Task: estimate the ML-r2SCAN+rVV10 with HSE06 band edges result for TiAl(101) on MgF2(101) (rutile structure).
Answer: Schottky barrier height for electrons 2.67 eV

Q: What does ML-r2SCAN+rVV10 give for Br$_6$CaCs$_2$Sr [Fm$\bar{3}$m, No. 225]?
A: The m$_e$* is 0.34 mₑ.

Q: What does ML-r2SCAN+rVV10 give for C$_7$H$_8$O$_3$ [P$\bar{1}$, No. 2]?
A: The hole effective mass m$_h$* is 6.4 mₑ.

Task: estimate the ML-r2SCAN meta-GGA result for CePaPdRhS6 [Pnma].
Answer: estimated energy gap 0.21 eV